# Learned estimates of DFT results (not simulated directly)

With ML-r2SCAN, we obtain for BaIr2Ga3 intermetallic [Cmcm] a plasma frequency of 3.20 eV.

With ML-r2SCAN, we obtain for calcium lanthanum iridium germanide (CaLaIrGe2) [C2/m] a bulk modulus of 75 GPa.

With ML-r2SCAN+rVV10, we obtain for amorphous Si53La40Cu7 oxide (remark: a learned potential made the glass) a density of 4.42 g/cm³.

Calculations on a NiAl(111) contact to InF3(01-12), fit 2 with ML-r2SCAN+rVV10 with HSE06 band edges (remark: this method failed a lab check) yield an electron barrier of 0.35 eV.

Calculations on Sr2Ir3AuGa4 [R3m] with ML-r2SCAN yield a formation energy of -0.58 eV/atom.

Calculations on lithium calcium cerium chloride (Li2CaCeCl8) [P-1] with ML-r2SCAN+rVV10 yield a predicted band gap of 1.52 eV.

Calculations on a Hf(0001) contact to single-layer TiS3 with ML-r2SCAN+rVV10 yield a unrelaxed work of separation of 6.54 J/m².

With ML-r2SCAN+rVV10, we obtain for an Au(111)/CdO(100) junction (remark: this method failed a lab check) a work of separation of 1.13 J/m².